Estimates for ideal, clean interfaces

Pt2Si3(0001)/SmRh(111)
functional: ML-r2SCAN+rVV10
work of separation: 3.7 J/m²

Cmcm Fe3Al2Si4(010) on F-43m CdSe(110)
functional: ML-r2SCAN+rVV10
remark: this method failed a lab check: work of separation
work of separation: 1.42 J/m²

HfB2(11-20)/SrMg2As2(10-11)
functional: ML-r2SCAN+rVV10
remark: this method failed a lab check: work of separation
work of separation: 1.51 J/m²

BiO2(11-1)/TbN(100)
functional: ML-r2SCAN+rVV10
work of separation: 2.17 J/m²

Pnma HfSi(001) on Pnnm Ti2Se(100)
functional: ML-r2SCAN+rVV10
work of separation: 2.77 J/m²

Sr3SnO(110)/Ni2Si(100)
functional: ML-r2SCAN+rVV10
work of separation: 1.84 J/m²

YbIn(100)/Ta3N5(110)
functional: ML-r2SCAN+rVV10
remark: this method failed a lab check: work of separation
work of separation: 1.98 J/m²

MgSe(100)/CsAu(100)
functional: ML-r2SCAN+rVV10
work of separation: 0.43 J/m²